Approximate values: calculated results with some random noise added.

Within the approximate DFT-r2SCAN approximation, the 3D migration energy barrier Em for Si interstitial migration in LaAlO3 (lanthanum aluminum oxide) (R-3c, rhombohedral, 4+ charge state) (remark: r2SCAN's barrier changed by +0.31 eV from the smaller supercell to the larger, so it may not be converged in the cell's size) takes the value about 1.19 eV.
This section concerns Fe interstitial migration in ordered Si0.5Ge0.5 (F-43m, ordered zinc-blende, neutral charge state, unpaired electrons: 2) (remark: The search reached its limit of time before it had tried every likely hop, so a lower path is likelier than usual), whose 3D migration energy barrier Em in approximate DFT-HSE06 is about 1.24 eV.
In the case of Sn interstitial migration in ZnO (zinc oxide) (P63mc, wurtzite, 2+ charge state), the ΔEm for migration in the (0 0 1) plane from approximate DFT-HSE06 is about 0.89 eV.
Note on Hf interstitial migration in GeO2 (P42/mnm, rutile, 4+ charge state) (remark: In r2SCAN a form with the displaced host atom further from the guest, or the host further rearranged, lies up to 0.7 eV below the lowest compact form): migration energy (Em) parallel to [0 0 1] with approximate DFT-r2SCAN is 2.21 eV.
Density functional theory with approximate DFT-HSE06 puts the ΔEm for migration in the (0 0 1) plane for H interstitial migration in La2O3 (lanthanum oxide) (P-3m1, hexagonal, 1+ charge state) at 0.71 eV.
The migration energy (Em) parallel to [0 1 0] obtained with approximate DFT-HSE06 for Ni interstitial migration in YF3 (yttrium fluoride) (Pnma, orthorhombic, neutral charge state) is about 1.37 eV.
For the 3D migration energy barrier Em for Ta interstitial migration in Y2O3 (yttrium oxide) (Ia-3, bixbyite, 5+ charge state) (remark: r2SCAN's barrier changed by -0.42 eV from the smaller supercell to the larger, so it may not be converged in the cell's size; In r2SCAN a form with the displaced host atom further from the guest, or the host further rearranged, lies up to 0.8 eV below the lowest compact form), the approximate DFT-HSE06 value is 1.49 eV.
Within the approximate DFT-HSE06 approximation, the ΔEm for migration in the (1 0 0) plane for Br interstitial migration in YF3 (yttrium fluoride) (Pnma, orthorhombic, 1- charge state) takes the value about 1.39 eV.
For diffusion of the F_N-V_N complex in ZrN (zirconium nitride) (Fm-3m, rock-salt), the 3D migration energy barrier Em expected from approximate DFT-r2SCAN is 2.48 eV.
Estimated migration energy (Em) parallel to [0 0 1] for diffusion of the Hf_Sn-V_Sn complex in SnO2 (tin oxide) (P42/mnm, rutile, 4- charge state) (remark: r2SCAN's barrier changed by -0.36 eV from the smaller supercell to the larger, so it may not be converged in the cell's size) (approximate DFT-HSE06): 3.85 eV.
[approximate DFT-HSE06] The migration energy (Em) parallel to [0 0 1] for Ni interstitial migration in GeO2 (P42/mnm, rutile, 2+ charge state, unpaired electrons: 2) (remark: By the program's test, r2SCAN's top is a crossing of two electronic states, and not a smooth saddle) is 1.08 eV.
If you need the 3D migration energy barrier Em for diffusion of the Cu_Pt-V_Pt complex in Pt (Fm-3m, fcc), approximate DFT-r2SCAN gives 1.15 eV.
For reference, the approximate DFT-HSE06 ΔEm for migration in the (0 0 1) plane for Ca migration by the vacancy mechanism in Al2O3 (R-3c, corundum, on Al's site, paired with a vacancy of Al, charge -4) (remark: 2 of the search's elastic bands or relaxations gave no result, which could hide a lower path; The guest and the vacancy have formal charges of one sign, so they may repel, and be kept together only by the definition) is about 2.71 eV.
Note on Ca migration by the vacancy mechanism in In2O3 (Ia-3, bixbyite, on In's site, paired with a vacancy of In, charge -4) (remark: The guest and the vacancy have formal charges of one sign, so they may repel, and be kept together only by the definition): 3D migration energy barrier Em with approximate DFT-HSE06 is about 1.61 eV.
With the approximate DFT-HSE06 functional, the migration energy (Em) parallel to [0 0 1] for Ga interstitial migration in SiO2 (P3221, α-quartz, 1+ charge state) works out to 0.31 eV.
